| Compound | Symmetry | Theory | Remark | Highest-frequency Γ mode without LO–TO splitting [cm-1] |
|---|---|---|---|---|
| Ba2CeSbO6 | C2/m | ML-r2SCAN+U | without LO-TO splitting | 714 |
| monoclinic FeBa$_{2}$ | #12 | ML-r2SCAN | without LO-TO splitting | 230 |
| monoclinic Ca$_{5}$HfCN$_{6}$ | #5 | ML-r2SCANh | without LO-TO splitting | 2093 |
| BaBi2Ta2S9 | P1 | ML-r2SCANh | without LO-TO splitting | 431 |
| monoclinic Y$_{3}$GaSe$_{2}$ | #12 | ML-r2SCAN+rVV10 | without LO-TO splitting | 222 |
| orthorhombic BaLaCuTe$_{2}$S | #63 | ML-r2SCAN+rVV10 | without LO-TO splitting | 264 |
| monoclinic Ca$_{3}$Si$_{4}$GeO$_{13}$ | #5 | ML-r2SCAN | without LO-TO splitting | 1084 |
| triclinic Ba$_{4}$Sn$_{6}$Hg$_{3}$Po$_{10}$S$_{9}$ | #1 | ML-r2SCAN+rVV10 | without LO-TO splitting | 336 |
| Ir3Ge7-type molybdenum antimonide | - | ML-r2SCAN | without LO-TO splitting | 235 |
| trigonal BaCoWO$_{6}$ | #149 | ML-r2SCAN | without LO-TO splitting | 775 |
| orthorhombic Mn$_{4}$VFe$_{3}$F$_{16}$ | #65 | ML-r2SCAN+U | without LO-TO splitting | 507 |
| monoclinic Ag$_{3}$PbBr$_{7}$ | #8 | ML-PBEsol+U | without LO-TO splitting | 181 |
| cubic CaCuSb | #216 | ML-r2SCAN | without LO-TO splitting | 193 |
| orthorhombic Ir$_{3}$BaO$_{7}$ | #62 | ML-r2SCAN | without LO-TO splitting | 701 |
| monoclinic Rb$_{4}$Cs$_{2}$Fe$_{2}$O$_{5}$ | #12 | ML-r2SCAN+U | without LO-TO splitting | 671 |
| tetragonal TmScO$_{3}$ | #139 | ML-r2SCAN | without LO-TO splitting | 697 |
| monoclinic Ca$_{4}$GaO(BO$_{3}$)$_{3}$ | #8 | ML-r2SCAN | without LO-TO splitting | 1378 |
| orthorhombic CaAu$_{2}$SnSe$_{4}$ | #23 | ML-r2SCAN+rVV10 | without LO-TO splitting | 250 |
| monoclinic LiSc$_{3}$Zn$_{12}$Ru | #8 | ML-r2SCAN | without LO-TO splitting | 311 |
| orthorhombic Cu$_{6}$Po$_{4}$Ge$_{2}$TeSe$_{3}$ | #65 | ML-r2SCAN | without LO-TO splitting | 229 |
| triclinic Cd$_{2}$In$_{2}$SeS$_{4}$ | #1 | ML-r2SCAN+rVV10 | without LO-TO splitting | 326 |
| Mn8ZnCd7Se16 | P3m1 | ML-r2SCAN | without LO-TO splitting | 239 |
| Sr2Sb2O7 | Cmcm | ML-r2SCAN | without LO-TO splitting | 795 |
| monoclinic Ag$_{2}$HgP$_{8}$ | #14 | ML-r2SCAN+rVV10 | without LO-TO splitting | 482 |
| tetragonal Hf$_{2}$Pd$_{2}$AlSb | #122 | ML-r2SCAN | without LO-TO splitting | 291 |
| tetragonal Cu$_{2}$LiSiTe$_{4}$ | #121 | ML-HSEsol | without LO-TO splitting | 378 |
| rhombohedral CoScO$_{3}$ | #148 | ML-r2SCAN+U | without LO-TO splitting | 676 |
| Fe2Co2PdPt3O12 | P-1 | ML-r2SCAN+U | without LO-TO splitting | 678 |
| monoclinic V$_{7}$N$_{9}$ | #12 | ML-r2SCAN | without LO-TO splitting | 733 |
| triclinic EuGe$_{2}$SOF$_{6}$ | #1 | ML-r2SCAN | without LO-TO splitting | 836 |
| triclinic CsGeSe$_{3}$ | #2 | ML-r2SCAN+rVV10 | without LO-TO splitting | 324 |
| rhombohedral SrZnTi$_{2}$Se$_{6}$ | #146 | ML-r2SCAN | without LO-TO splitting | 288 |